A fitted model's guesses for known or invented materials (not calculations):

ML-DFT-HSE06 gives Hf2Mg3O7 (Cmc21) an electronic part of the relative permittivity (εel) of 3.57. ML-r2SCAN+rVV10 predicts that a Ga6In2Rb2Se9(100) slab (Pmm2) has an E_surf of 0.50 J/m².